Neural-network predictions for materials that may not exist (not calculations)

At the ML-r²SCAN+U, with HSE06's ε∞ level, C₇H₁₁NNiO₈ [P-1] shows a static k value of 4.37.
According to ML-r²SCANh, MnIrO₅ [C2/c] has a static k value of 28.7.